Machine-learning estimates for materials that may not exist

Calculations on MoOs on amorphous ZrO2 with ML-r²SCAN (remark: a learned potential made the glass; this method failed a lab check) yield an effective work function of 4.18 eV. Calculations on WSSe monolayer (Se side down) on an osmium (0001) electrode with ML-r2SCAN+rVV10 with HSE06 band edges (remark: this method failed a lab check) yield an electron barrier of 0.96 eV. Calculations on CaGd₃Cr₄O₁₂ (space group Pm, no. 6) with ML-HSE06 yield an estimated band gap of 0.53 eV. Calculations on a Na₂AlPb(0001) slab (space group P6₃/mmc, no. 194) with ML-r²SCAN yield a work function of 2.11 eV. Calculations on a-Lu₂O₃–PbO (90.5 mol% Lu₂O₃, 9.5 mol% PbO) with ML-r2SCAN+rVV10 (remark: a learned potential made the glass) yield a formation energy of -3.60 eV/atom. Calculations on Rh₂SbO₆ (space group P4₂/mnm, no. 136) with ML-r²SCAN yield a shear modulus of 98 GPa. With ML-r²SCAN, we obtain for Ac₂BeSiH₄ (space group P3m1, no. 156) a hole mass of 0.75 m_e. Calculations on monolayer TiS3 on WSi2(110) with ML-r2SCAN+rVV10 with HSE06 band edges (remark: this method failed a lab check) yield an electron barrier of 0.14 eV. Calculations on a-Sn₁₇Sb₉Se₇₄ (at.%) with an ML model of a learned potential yield a density of 4.62 g/cm³. Calculations on a platinum-site vacancy (V(Pt)) in Ba₅Pt₂O₉ (space group P321, no. 150) with ML-r2SCAN with HSE06 band edges (remark: further charges may be stable) yield a transition level above valence band (0/-1) of 0.71 eV. With ML-r²SCAN, we obtain for ScIn₃O₃ (space group P4/mmm, no. 123) an estimated band gap of 0.00 eV. With ML-r²SCAN, we obtain for the rhodium–germanium anti-site defect pair in BaRh₂Ge₂ (space group P2₁/c, no. 14) (charge: 0) an energy to exchange two nearby atoms of 2.96 eV.